Estimates from a network trained on simulations for possibly hypothetical materials (not calculations).

amorphous Ge70Sc30 oxynitride with 19% N | ML-r2SCAN (remark: a learned potential made the glass) | ΔEf -2.17 eV/atom
C12H7Cl4NO2S (space group P-1) | ML-PBEsol | bulk modulus B 10.9 GPa
B2O5Ti (space group P21/c, No. 14) | ML-HSE06 | high-frequency relative permittivity 4.23
FeNb2O7 (space group P-1, No. 2) | ML-r2SCAN+U | ΔEf -2.41 eV/atom